According to ML-r²SCAN+rVV10, Lu(0001) on top of SnO$_{2}$(110), lattice match 3 (remark: this method failed a lab check) has an interfacial work of separation of 5.01 J/m2.
At the ML-r²SCAN with hybrid band edges level, a-Si$_{0.7}$Er$_{0.3}$O$_{1.85}$ on InGaAs$_{2}$ (remark: a learned potential made the glass; this method failed a lab check; 4f levels left out) shows a conduction band offset (Si$_{0.7}$Er$_{0.3}$O$_{1.85}$ relative to InGaAs$_{2}$) of 3.98 eV.